Crystal & Method & Remark & Predicted Tauc gap [eV] \\
\hline
a-Hf0.66Y0.34OxNy (N/(N+O) = 0.65) & ML-r2SCAN with HSE06's shift & a learned potential made the glass; this method failed a lab check & 3.00 \\